Estimated by a model fitted to DFT

We ran estimated r²SCAN+rVV10 on a rhombohedral Pt3Te4 (0001)/tetragonal TiAlN2 (001) [rock salt (100)] junction and found that its work of separation is 1.33 J/m².
When a cubic Na (110)/orthorhombic WTe2 (001) junction is calculated with estimated r²SCAN+rVV10, the work of separation is 0.74 J/m².